About these data: all values are estimated by a machine-learned model of the named method and are neither calculated nor measured. Some random noise has been added.

With exchange and correlation described by estimated hybrid DFT (HSE06), the capture energy (drop in energy on adding one neutral interstitial to the neutral cluster) for diamond-cubic Ge containing one Cl atom in an interstitial position attached to the vacancy-centred SeV cluster is 2.6 eV.
In this work, the binding energy of the added interstitial for an interstitial Zr atom bound to the Sn3V cluster in Si-I (remark: all defects neutral) at the estimated hybrid DFT (HSE06) level is about 1.49 eV.
The estimated r2SCAN+rVV10 impurity-modified work of separation for the Ni(001)/bixbyite-type In2O3(110) stack with O at 1.4 atoms per nm² between the layers (remark: this method failed a lab check: a work of adhesion's change between two substrates) is 1.89 J/m^2.
Density functional theory with estimated hybrid DFT (HSE06) puts the Eb (positive if bound) for neutral pair from neutral constituents for calcium at the silicon position neighboring carbon at an interstitial site in zinc-blende SiGe (ordered alloy) at 1.9 eV.
Within estimated hybrid DFT (HSE06), the binding energy (positive if they attract) (between neutral defects) for Sn on Ge's site next to interstitial Co in zinc-blende SiGe (F-43m, an ordered alloy) comes to 0.33 eV.
What does estimated hybrid DFT (HSE06) give for the binding energy (neutral pair from neutral constituents, isolated defects minus complex) of Hf on N's site next to Ni on Si's site in Si2N2O (Cmc21)? 5.9 eV.
Estimated hybrid DFT (HSE06) predicts the pairing energy (positive if bound) for neutral defects for the In<sub>Sn</sub>-Zn<sub>i</sub> associate in rutile SnO<sub>2</sub> (P4<sub>2</sub>/mnm, tetragonal) to be 3.3 eV.
Checked the estimated hybrid DFT (HSE06) pair binding energy (energy cost of separating the pair) for neutral defects for the Ti_i–W_i pair in zircon-type hafnium orthosilicate and got 1.2 eV.
The short answer is that the estimated DFT (r2SCAN) bulk-to-interface segregation energy for Zn on a host lattice site at the interface between HfNi2Si2 and Si(111) (remark: an idealized interface) is -1.3 eV.
If estimated DFT (r2SCAN) is used for one Ru atom in an interstitial position at the buried interface of Pt3Si-covered Ge(111) (remark: an idealized interface), the resulting segregation energy (negative when the best interface site is more stable than a site inside the semiconductor) is -2.8 eV.
At the estimated DFT (r2SCAN) level, the segregation energy (energy change on moving the dopant from inside the semiconductor to its most stable interface site) for a single Cu interstitial at the interface of YGe on Si(111) (remark: an idealized interface) is about -1.69 eV.
